Surrogate-model predictions for real and hypothetical materials

* In0.125Al0.3125Ga0.5625N/AlGaN (Al content 56.25%) heterojunction, coherently strained to (0001)-oriented AlN: ML-HSE06 + spin-orbit coupling (remark: this method failed a lab check) valence band offset (first layer relative to the second layer) 0.48 eV